Estimated by a model fitted to DFT

m-HfO$_2$, substitutional Mo impurity at the Hf site paired with an interstitial H atom | ML-DFT-HSE06 | binding energy of the complex ((Mo$_\text{Hf}$-H$_\text{i}$)$^{3+}$ from Mo$_\text{Hf}^{2+}$ + H$_\text{i}^{+}$, positive = bound): -0.36 eV
α-Al$_2$O$_3$, substitutional N impurity at the O site paired with an interstitial F atom | ML-DFT-HSE06 | binding energy of the complex (neutral pair from neutral constituents, positive = bound): 1.53 eV